Surrogate-model predictions

We ran estimated r2SCAN+rVV10 on P6/mmm FeSn(10-10) on a Fm-3m TiN(100) substrate and found that its interfacial work of separation is 1.22 J/m². When Fm-3m LaN(100) on Amm2 SrNb6O16(010) is calculated with estimated r2SCAN+rVV10, the interfacial work of separation is 2.22 J/m².